* FSrAu [F$\bar{4}$3m]: ML-r²SCAN+rVV10 ΔH$_{f}$ -2.3 eV atom⁻¹
* SrNi$_{3}$Si$_{2}$(100) [C2/m]: ML-RPBE E$_{ads}$(H) from RPBE -0.5 eV
* a-Al$_{2}$O$_{3}$ with a Ru$_{3}$Ag overlayer: ML-DFT (r2SCAN) (remark: a learned potential made the glass) unrelaxed interfacial separation energy per unit area 0.9 J m⁻²
* Cd$_{7}$ZnTe$_{8}$ [F$\bar{4}$3m], substitutional Ni on the Zn site (NiZn): ML-r²SCAN+rVV10 with HSE06 band edges (remark: further charges may be stable) transition level ε(-/0) measured from the VBM 1.1 eV